Machine-learning estimates, not calculations

| formula | functional | remark | result |
|---|---|---|---|
| body-centered cubic niobium(110) on top of tetragonal titanium trialuminide (001) | ML-r2SCAN+rVV10 | - | work per unit area to separate the interface into two free surfaces 3.97 J/m² |
| cubic calcium(100) on top of CsCl-type TbMg(100) | ML-r2SCAN+rVV10 | - | work per unit area to separate the interface into two free surfaces 1.67 J/m² |
| rhombohedral NaInS2(10-14) on top of orthorhombic SrCaSi(001) | ML-r2SCAN+rVV10 | - | work per unit area to separate the interface into two free surfaces 1.11 J/m² |
| AgMg(110) in contact with Ta-terminated Ta2AlC(0001) (211 MAX structure) | ML-r2SCAN+rVV10 | this method has passed no lab check, and failed one on pairs that react | reversible work per unit area to separate the interface into two free surfaces 3.22 J/m² |
| orthorhombic yttrium monosilicide (111) on top of CaF2-type nickel disilicide (111) | ML-r2SCAN+rVV10 | - | work per unit area to separate the interface into two free surfaces 2.15 J/m² |
| Pm-3m HoRh(110) on Fdd2 Y3Ge5(010) | ML-r2SCAN+rVV10 | - | work per unit area to separate the interface into two free surfaces 2.24 J/m² |
| Fd-3m LiGa(110) on Pmn21 WTe2(001) | ML-r2SCAN+rVV10 | - | work per unit area to separate the interface into two free surfaces 0.56 J/m² |
| FeB-type titanium monoboride (101) on top of tetragonal titanium trialuminide (101) | ML-r2SCAN+rVV10 | - | work per unit area to separate the interface into two free surfaces 3.97 J/m² |
| Pnma FeB(001) on Pm-3m SrTiO3(110) | ML-r2SCAN+rVV10 | this method failed a lab check: work of separation | work per unit area to separate the interface into two free surfaces 1.82 J/m² |
| C49 zirconium disilicide (021) on top of tetragonal Cu2CdSiTe4(110) | ML-r2SCAN+rVV10 | this method failed a lab check: work of separation | work per unit area to separate the interface into two free surfaces 1.06 J/m² |
| inverse perovskite Ti3InN(100) on top of cubic zinc ferrite (100) | ML-r2SCAN+rVV10 | this method failed a lab check: work of separation | work per unit area to separate the interface into two free surfaces 4.12 J/m² |
| Fm-3m Ac(110) on P6222 NbSi2(0001) | ML-r2SCAN+rVV10 | - | work per unit area to separate the interface into two free surfaces 2.2 J/m² |
| orthorhombic barium zinc oxysulfide (110) on top of cubic potassium zinc fluoride (100) | ML-r2SCAN+rVV10 | - | work per unit area to separate the interface into two free surfaces 1.13 J/m² |
| hexagonal PtSn(10-10) on top of tetragonal diplatinum silicide (101) | ML-r2SCAN+rVV10 | - | work per unit area to separate the interface into two free surfaces 1.84 J/m² |
| Cu3Au(111) in contact with vanadium disilicide (0001) (C40 structure) | ML-r2SCAN+rVV10 | this method has passed no lab check, and failed one on pairs that react | reversible work per unit area to separate the interface into two free surfaces 3.13 J/m² |
| cubic sodium chloride (110) on top of orthorhombic Sr2In2O5(100) | ML-r2SCAN+rVV10 | - | work per unit area to separate the interface into two free surfaces 0.68 J/m² |